Approximate values from a learned model for real and hypothetical materials (not calculations)

* orthorhombic calcium silver indium sulfide Ca2AgInS4 in Fmm2, no. 42: ML-HSE06 predicted electronic band gap 2.3 eV
* R-3c InBO3(10-11) on P-4m2 CdZnTe2(100) [zincblende (110)]: ML-r2SCAN+rVV10 (remark: this method failed a lab check) ideal work of separation 0.6 J m-2
* tetragonal In3V2Se5S4 in P4_2/n, no. 86: ML-r2SCAN+rVV10 G 12 GPa
* Ti3C2Cl2–monolayer tin monoxide interface: ML-r2SCAN+rVV10 with HSE06 band edges (remark: this method failed a lab check) n-SBH 2.5 eV
* crystalline WZrN2/a-ZrO2: ML-r2SCAN (remark: a learned potential made the glass) work of separation with slabs frozen at the interface geometry 1.7 J m-2
* BL ZrTiSe4: ML-r2SCAN+rVV10 (remark: this method failed a lab check) W_sep 0.31 J m-2
* triclinic C14H10Pt2 in P-1, no. 2: ML-r2SCAN+rVV10 E_form 0.1 eV/atom
* glassy AsTeSe (atomic ratio As:Te:Se = 41:17:42): ML-r2SCAN+D3 (remark: a learned potential made the glass) E_form 0.0 eV/atom
* glassy Hf–Mg–O (29.8 at.% Hf, 5.3 at.% Mg and 64.9 at.% O): ML-r2SCAN+rVV10 (remark: a learned potential made the glass) E_form -3.7 eV/atom
* tetragonal CaGa6Sn intermetallic in P4/mmm, no. 123: ML-r2SCAN bulk modulus K 54 GPa
* orthorhombic tantalum oxyphosphate (TaO(PO4)) in Pnma, no. 62: ML-r2SCAN clamped-ion permittivity ε∞ computed with the r2SCAN functional 3.4
* rhombohedral TiSiNi2Bi4O12 in R3m, no. 160, evaluated at temperature T = 300 K: ML-r2SCAN isotopically pure κph 1.9 W/m·K